| crystal | symmetry | case | method | remark | result |
|---|---|---|---|---|---|
| TaMoN (001)/RuSi (110) interface | - | - | ML-r2SCAN+rVV10 with HSE06 band edges | this method failed a lab check | E_c − E_F at the interface 0.55 eV |
| Al6LaMn2 | P4/mmm | - | ML-r2SCAN | - | estimated band gap 0.00 eV |
| 1L-antimonene supported on HfTe2 | - | - | ML-r2SCAN+rVV10 with HSE06 band edges | this method failed a lab check | E_c − E_F at the interface 1.39 eV |
| Ga0.42Te0.4S0.18 glass | - | - | ML-r2SCAN with HSE06's shift | a learned potential made the glass; this method failed a lab check | estimated optical band gap E_g from the Tauc plot 1.17 eV |
| 1L-arsenene supported on Mo (111) | - | - | ML-r2SCAN+rVV10 with HSE06 band edges | this method failed a lab check | E_c − E_F at the interface 1.10 eV |
| Mg2O7Si2Sr | C2/c | - | ML-HSE06 | - | optical permittivity ε_opt 2.57 |
| MnRhSn4 | I422 | (110) surface | ML-r2SCAN | - | γ_surf 0.73 J/m^2 |
| amorphous Sb70Ga30 oxide | - | - | ML-r2SCAN+rVV10 | a learned potential made the glass | formation energy E_f -1.60 eV/atom |